Estimates, from a fitted model

compound | ML-estimated energy gap [eV]
Ba2O4Zn is 3.04
Rb3Te6Ti2Y is 0.83
GeNbS3 is 0.93
CdITe is 2.03
Sr3Ge4As2Se8S6 is 2.15
Sr1.5La0.5MnSbO6 is 2.33
CsNdSe2 is 2.95
O8Sr2V2Zn is 3.31
Cs3Ta2AsS9.68Se1.32 is 1.96
Cs3Bi0.1Sb1.9Br9 is 2.49
Ag0.95Cu0.05Br is 2.56
ordered Zn0.5Hg0.5SnP2 is 1.08
CoF2H6N2 is 3.87
AlAs0.99N0.01 is 2.12
Eu2Li2O10PdW2 is 1.83
Zn(NCSe)2 is 3.76
BeS0.97O0.03 is 4.31
RbSe3PdAu is 1.28
Sc0.99Eu0.01PO4 is 7.06
NaGa0.48In0.52Te2 is 1.39
HoNNb2O5 is 2.55
Mo0.6W0.4S2 is 2.00
O4TaTm is 5.08
Ba0.42K0.58SbO3 is 3.20